Please note that all values here are machine-learned estimates of the indicated method's results, not actual calculations or measurements. Some random noise has been added.

System: an interface holding an amount of Cl equivalent to 1/3 ML between Al(111) and molybdenum disilicide-type MoSi2(101) (remark: this method has passed no lab check, and failed one on pairs that react); functional: surrogate r2SCAN+rVV10; relaxed separation work: about 0.7 J/m2.
When Ag(111) on LaGaO3(010) (orthorhombic perovskite structure) with 7.7 atoms/nm² of S where the two meet (remark: not checked against measurements) is treated with surrogate r2SCAN, the relaxed film-substrate work of separation is 0.7 J/m².
The entry for an overlayer of Al3Sc(111) on HfC(001) (rock salt structure) with Cl at 2/3 monolayer coverage at the buried interface (remark: this method has passed no lab check, and failed one on pairs that react) records the surrogate r2SCAN+rVV10 film-substrate work of separation (including relaxation, with the impurity remaining on the surface where it is more stable) as 0.85 J/m².
Our surrogate r2SCAN estimate of the separation energy per unit area (after relaxation, impurity kept on the side that minimizes the energy) for the La(111)-on-CrB-type TaB(111) interface carrying 2.0e14 atoms/cm² of H (remark: not checked against measurements) is 2.7 J/m².
